# Surrogate-model predictions for possibly hypothetical materials

Calculations on interstitial H in SiS2 (I-42d) (in the growth that favours it most) with ML-r²SCAN with HSE06 band edges (remark: further charges may be stable) yield a formation energy with the Fermi level at midgap of 1.68 eV.
With ML-r²SCAN with HSE06 band edges, we obtain for an O_Bi center in BiIn2GaS6 (C2/c) (under the most favorable growth conditions for the defect) (remark: further charges may be stable) a formation energy with the Fermi level at midgap of 1.65 eV.